Neural-network predictions for possibly hypothetical materials:

At the ML-r2SCAN+rVV10 level, tetragonal BaSb4 [#92] shows a universal elastic anisotropy index of 1.27.
At the ML-r2SCAN meta-GGA level, monoclinic CaTi2O5 [#5] shows an effective mass of the electron polaron of 2.58 m0.